Estimated by a model fitted to DFT

At the surrogate HSE06 level, substitutional Mg on the B site adjacent to Cr at an interstitial site in bulk hexagonal BN shows a complex binding energy, Mg_B(0) + Cr_i(+2) → Mg_B–Cr_i(+2) of 1.93 eV.
According to estimated HSE06, the Na_Zr-Nb_Zr pair in monoclinic ZrO2 [P21/c] has a pair binding energy (Na_Zr(+1) + Nb_Zr(+1) → Na_Zr–Nb_Zr(+2)) of 0.01 eV.
According to ML-estimated HSE06, a complex of Nb on the Al site and a Cr interstitial in α-Al2O3 has a defect-pair binding energy for Nb_Al(0) + Cr_i(0) → Nb_Al–Cr_i(0) of 1.39 eV.
According to ML-HSE06, Na at a W site paired with an extra, interstitial Mn atom in bulk 2H-WS2 has a binding energy of the complex formed via Na_W(-2) + Mn_i(+2) → Na_W–Mn_i(0) of 2.6 eV.